Values estimated by a neural network for real and hypothetical materials (not simulated directly).

ML-r2SCAN+rVV10 gives Cd1 Cs2 Sn1 Te4 (C2/c) an effective mass of holes of 1.0 mₑ.